{"formula": "monoclinic Ca2P2S6", "sg": "#14", "case": "substitutional As impurity at the S site (As_{S}), growth conditions giving the lowest defect formation energy", "xc": "ML-r2SCAN with HSE06 band edges", "remark": "further charges may be stable", "formation energy (E_F = E_g/2) [eV]": 1.42}
{"formula": "monoclinic KHf2N3(11-1)", "sg": "#15", "xc": "ML-DFT (PBEsol)", "E_surf [J/m²]": 1.15}
{"formula": "tetragonal Pt2Si(112)/cubic CaSe(100) interface", "xc": "ML-r2SCAN+rVV10", "remark": "this method failed a lab check", "ideal work of separation [J/m²]": 0.97}
{"formula": "rhombohedral Sc3WSe16S", "sg": "#160", "case": "single S ↔ Se site swap, charge: 0", "xc": "ML-r2SCAN+rVV10", "formation energy of a pair of neighbouring anti-site defects [eV]": -0.12}
{"formula": "YSi2N3", "sg": "P-31m", "case": "N vacancy", "xc": "ML-DD-RSH-CAM", "remark": "further charges may be stable", "(-/0) defect level above the top of the valence band [eV]": 2.72}
{"formula": "laurionite-type lead hydroxide bromide", "xc": "ML-hybrid DFT (HSE06)", "electronic dielectric constant": 4.47}
{"formula": "orthorhombic RbO(001)/rhombohedral RbSmSe2(10-14) interface, coincidence cell 2", "xc": "ML-r2SCAN+rVV10", "remark": "this method failed a lab check", "ideal work of separation [J/m²]": 0.19}
{"formula": "triclinic Zn9Sn3Sb3AsP8", "sg": "#1", "xc": "ML-r2SCAN+rVV10", "remark": "without LO-TO splitting", "highest optical phonon frequency at Γ [cm^-1]": 365}
{"formula": "orthorhombic scandium sesquisulfide (Sc2S3)", "sg": "#70", "case": "(001) surface plane, from the bulk band edges", "xc": "ML-hybrid DFT (HSE06)", "IP [eV]": 5.94}
{"formula": "junction between LaLu0.75Y0.25O3 and SrSnO3, (001) orientation, at the in-plane lattice constant of NdScO3", "xc": "an ML model of a dielectric-dependent hybrid + spin-orbit coupling", "remark": "this method failed a lab check", "conduction band discontinuity ΔE_c (positive if higher in SrSnO3) [eV]": -3.29}
{"formula": "SrCaNb2O6", "sg": "Pmn21", "xc": "ML-DFT (r2SCAN)", "E_f [eV per atom]": -3.09}
{"formula": "monoclinic MgCd3In2Te7", "sg": "#3", "xc": "ML-DFT (r2SCAN)", "bulk elastic modulus [GPa]": 33.0}
{"formula": "P21/c La2Si2O7(001) on Fm-3m Mg2Si(111)", "xc": "ML-r2SCAN+rVV10", "remark": "this method failed a lab check", "ideal work of separation [J/m²]": 0.99}
{"formula": "monoclinic NbTe2(20-1)/cubic BeS(110) contact", "xc": "ML-r2SCAN+rVV10 with HSE06 band edges", "remark": "this method failed a lab check", "barrier height Φ_Bn [eV]": 1.93}
{"formula": "tetragonal MgHg2(103)", "sg": "#139", "xc": "ML-DFT (r2SCAN)", "vacuum work function [eV]": 4.07}
{"formula": "monoclinic Ag2FrH3", "sg": "#12", "xc": "ML-hybrid DFT (HSE06)", "estimated bandgap [eV]": 2.53}
{"formula": "Zr-doped Rh at 900 K", "xc": "ML-DFT (r2SCAN)", "grain boundary segregation free energy [eV]": -0.52}
{"formula": "YTiTaO6", "sg": "P-31c", "xc": "ML-r2SCAN+U+rVV10", "estimated bandgap [eV]": 3.99}
{"formula": "BiBe2SbO6", "sg": "R3", "xc": "ML-DFT (r2SCAN)", "electron effective mass m* [mₑ]": 0.90}
{"formula": "Mo(110)/BaO-terminated BaSnO3(001) (cubic perovskite structure) interface", "xc": "ML-r2SCAN+rVV10", "remark": "this method failed a lab check", "ideal work of separation [J/m²]": 0.95}
{"formula": "GaAs0.625Sb0.375/AlSb on InP(001)", "xc": "ML-HSE06 + spin-orbit coupling", "remark": "this method failed a lab check", "valence band discontinuity ΔE_v (positive if higher in GaAs0.625Sb0.375) [eV]": -0.03}
{"formula": "a-Si25.7Al10.5B4O32.9N26.9", "xc": "ML-r2SCAN with HSE06's shift", "remark": "a learned potential made the glass; this method failed a lab check", "estimated Tauc gap [eV]": 5.23}
{"formula": "hexagonal Hf4ZrNi30RuRh4", "sg": "#189", "xc": "ML-DFT (r2SCAN)", "estimated bandgap [eV]": 0.00}
{"formula": "cubic CdS(110) deposited on tetragonal CdZnTe2(100) [zincblende (110)]", "xc": "ML-r2SCAN+rVV10 with HSE06 band edges", "valence band discontinuity ΔE_v (positive if higher in CdS) [eV]": -1.19}
{"formula": "Ti3C2Cl2/monolayer PtS2 junction", "xc": "ML-r2SCAN+rVV10 with HSE06 band edges", "remark": "this method failed a lab check", "barrier height Φ_Bn [eV]": 0.45}
{"formula": "orthorhombic Hf2TiC3", "sg": "#71", "xc": "ML-DFT (r2SCAN)", "modulus of rigidity (G) [GPa]": 193}
{"formula": "MgPd on top of Si(110), with interfacial Au", "xc": "ML-DFT (r2SCAN)", "interfacial energy σ [J/m²]": 0.56}
{"formula": "TiN(001)/ScN(001) (rock salt structure) interface", "xc": "ML-r2SCAN+rVV10 with HSE06 band edges", "barrier height Φ_Bn [eV]": -0.39}
{"formula": "tetragonal CsPd2P4", "sg": "#123", "xc": "ML-DFT (r2SCAN)", "modulus of rigidity (G) [GPa]": 23.6}
{"formula": "orthorhombic Ba3MnN4", "sg": "#61", "xc": "ML-DFT (r2SCAN)", "E_f [eV per atom]": -0.82}
{"formula": "YLuN2", "sg": "Pna21", "xc": "ML-HSE06 with spin-orbit coupling where it matters, over all directions", "electron effective mass m* [mₑ]": 0.45}
{"formula": "tetragonal NiRh14", "sg": "#136", "xc": "ML-DFT (r2SCAN)", "bulk elastic modulus [GPa]": 272}